According to ML-DFT-r2SCAN, an amorphous SiO2/HfO2 gate stack with 75% Li–25% U oxide dipole layer (remark: a learned potential made the glass; this method failed a lab check; the HfO2 is largely crystalline) has a threshold shift of -0.778 V.
According to ML-DFT-r2SCAN, SiO2/HfO2 (amorphous, dipole layer: Ce oxide) (remark: a learned potential made the glass; this method failed a lab check; the HfO2 is largely crystalline) has a threshold shift of -0.486 V.
According to ML-DFT-r2SCAN, an amorphous SiO2/HfO2 gate stack with 75% Th–25% Ta oxide dipole layer (remark: a learned potential made the glass; this method failed a lab check; the HfO2 is largely crystalline) has a threshold shift of -0.331 V.
At the ML-DFT-r2SCAN level, an amorphous SiO2/HfO2 gate stack with 75% Li–25% Zr oxide dipole layer (remark: a learned potential made the glass; this method failed a lab check; the HfO2 is largely crystalline) shows a threshold shift of -0.739 V.
At the ML-DFT-r2SCAN level, an amorphous SiO2/HfO2 gate stack with 50% Ba–50% Sc oxide dipole layer (remark: a learned potential made the glass; this method failed a lab check; the HfO2 is largely crystalline) shows a threshold shift of -0.869 V.
According to ML-DFT-r2SCAN, an amorphous SiO2/HfO2 gate stack with 75% Y–25% Zr oxide dipole layer (remark: a learned potential made the glass; this method failed a lab check; the HfO2 is largely crystalline) has a threshold shift of -0.307 V.
According to ML-DFT-r2SCAN, an amorphous SiO2/HfO2 gate stack with 75% P–25% Lu oxide dipole layer (remark: a learned potential made the glass; this method failed a lab check; the HfO2 is largely crystalline) has a threshold shift of -0.378 V.
At the ML-DFT-r2SCAN level, amorphous SiO2/HfO2 with an oxide layer of 50% In and 50% Pr (remark: a learned potential made the glass; this method failed a lab check; the HfO2 is largely crystalline) shows a threshold shift of -0.409 V.
At the ML-DFT-r2SCAN level, an amorphous SiO2/HfO2 gate stack with 50% Pr–50% Zr oxide dipole layer (remark: a learned potential made the glass; this method failed a lab check; the HfO2 is largely crystalline) shows a threshold shift of -0.373 V.
According to ML-DFT-r2SCAN, an amorphous SiO2/HfO2 gate stack with 75% Ga–25% Ce oxide dipole layer (remark: a learned potential made the glass; this method failed a lab check; the HfO2 is largely crystalline) has a threshold shift of -0.109 V.
According to ML-DFT-r2SCAN, amorphous SiO2/HfO2 with an oxide layer of 50% Na and 50% Pm (remark: a learned potential made the glass; this method failed a lab check; the HfO2 is largely crystalline) has a threshold shift of -1.136 V.
According to ML-DFT-r2SCAN, an amorphous SiO2/HfO2 gate stack with 50% Ti–50% W oxide dipole layer (remark: a learned potential made the glass; this method failed a lab check; the HfO2 is largely crystalline) has a threshold shift of -0.181 V.
According to ML-DFT-r2SCAN, an amorphous SiO2/HfO2 gate stack with 50% Sc–50% Ti oxide dipole layer (remark: a learned potential made the glass; this method failed a lab check; the HfO2 is largely crystalline) has a threshold shift of -0.070 V.
At the ML-DFT-r2SCAN level, amorphous SiO2/HfO2 with an oxide layer of 75% Sc and 25% Ca (remark: a learned potential made the glass; this method failed a lab check; the HfO2 is largely crystalline) shows a threshold shift of -0.334 V.
According to ML-DFT-r2SCAN, an amorphous SiO2/HfO2 gate stack with 75% Mg–25% Mo oxide dipole layer (remark: a learned potential made the glass; this method failed a lab check; the HfO2 is largely crystalline) has a threshold shift of -0.279 V.
At the ML-DFT-r2SCAN level, an amorphous SiO2/HfO2 gate stack with 50% P–50% U oxide dipole layer (remark: a learned potential made the glass; this method failed a lab check; the HfO2 is largely crystalline) shows a threshold shift of -0.452 V.